| Compound | Space group | Functional | Result |
|---|---|---|---|
| LaBiO3 | Pnma | ML-r2SCAN | hydrostatic bulk modulus 92 GPa |
| tetragonal ZrCoP2 | P4/nmm, No. 129 | ML-r2SCAN | largest spin moment within a sphere 0.72 μB |
| rhombohedral Th2V3Tc | R-3m, No. 166 | ML-r2SCAN | reflectance (550 nm) 64.8 % |
| hexagonal LaB7C3N4 | P6_3/m, No. 176 | ML-r2SCAN | cohesive energy 6.86 eV/atom |
| triclinic Mn2V4H18Se5S5O16 | P-1, No. 2 | ML-r2SCAN | widest phonon gap 1633 cm-1 |
| trigonal CaRhZn4 | P-3m1, No. 164 | ML-r2SCAN | interband ε2 (1 eV) 40.7 |
| monoclinic Mg2MnFeSbO7 | P2_1/m, No. 11 | ML-r2SCAN+U | highest longitudinal phonon frequency at gamma 734 cm-1 |
| orthorhombic Cu2Ni2Zn | Immm, No. 71 | ML-r2SCAN | colour CIELAB (L*) 81.6 |
| K2SrCaBr6 | P21/c | ML-r2SCAN+rVV10 shifted to the HSE06 gap | efficiency of an ideal solar cell 0.5 μm thick by direct absorption 0.0 % |
| monoclinic Cu2Sb24Te9Se | Cm, No. 8 | ML-r2SCAN | elastic constant (C11) 66 GPa |
| monoclinic La4Al12Ge2Rh11 | C2/m, No. 12 | ML-r2SCAN | permittivity at 633 nm (ε1) -1.2 |
| monoclinic CaCr3VS8 | P2, No. 3 | ML-r2SCAN | bulk over shear modulus 1.83 |